Predictions of a model fitted to DFT for materials that may not exist (not first-principles results)

[ML-HSE06 with spin–orbit coupling] In0.5Ga0.5As0.9375Sb0.0625–In0.1875Al0.8125As0.5625Sb0.4375 heterointerface, coherently strained to (001)-oriented InP (remark: this method failed a lab check): valence-band edge of In0.5Ga0.5As0.9375Sb0.0625 above that of In0.1875Al0.8125As0.5625Sb0.4375 = 0.03 eV
[ML-HSE06 with spin–orbit coupling] In0.3125Al0.6875As0.3125Sb0.6875–InAs heterointerface, coherently strained to (001)-oriented InP (remark: this method failed a lab check): valence-band edge of In0.3125Al0.6875As0.3125Sb0.6875 above that of InAs = 0.32 eV
[ML-HSE06 with spin–orbit coupling] Sn0.03125Si0.96875–Ga0.6875Al0.3125P heterointerface, coherently strained to (001)-oriented InP (remark: this method failed a lab check): valence-band edge of Si0.96875Sn0.03125 above that of Al0.3125Ga0.6875P = 0.28 eV
[ML-HSE06 with spin–orbit coupling] In0.25Ga0.75As0.6875Sb0.3125/GaAs0.8125P0.1875 on Cd0.3125Mg0.6875S(110) (remark: this method failed a lab check): valence-band edge of In0.25Ga0.75As0.6875Sb0.3125 above that of GaAs0.8125P0.1875 = 0.53 eV
[ML-HSE06 with spin–orbit coupling] Ge/Zn0.9375Mg0.0625S0.1875Se0.8125 on GaAs(001) (remark: this method failed a lab check): valence-band edge of Ge above that of Zn0.9375Mg0.0625S0.1875Se0.8125 = 1.62 eV
[ML-HSE06 with spin–orbit coupling] Si0.90625Ge0.03125Sn0.0625–Ge0.28125Si0.71875 heterointerface, coherently strained to (110)-oriented ZnSe0.75Te0.25 (remark: this method failed a lab check): valence-band edge of Si0.90625Ge0.03125Sn0.0625 above that of Si0.71875Ge0.28125 = -0.04 eV
[ML-HSE06 with spin–orbit coupling] Si0.40625Ge0.5625Sn0.03125–Ge heterointerface, coherently strained to (110)-oriented GaAs (remark: this method failed a lab check): valence-band edge of Si0.40625Ge0.5625Sn0.03125 above that of Ge = -0.24 eV
[ML-HSE06 with spin–orbit coupling] In0.9375Ga0.0625As0.9375Sb0.0625/Zn0.75Mg0.25S0.125Te0.875 on InP(001) (remark: this method failed a lab check): valence-band edge of In0.9375Ga0.0625As0.9375Sb0.0625 above that of Zn0.75Mg0.25S0.125Te0.875 = 0.37 eV